Estimated by a model fitted to DFT

{"compound": "sapphire (Al2O3)", "system": "defect pair of cobalt in an interstitial position and sodium replacing aluminum (Co(i)–Na(Al))", "method": "estimated hybrid DFT (HSE06)", "pair binding energy (neutral defects, energy cost of separating the pair) [eV]": 9.71}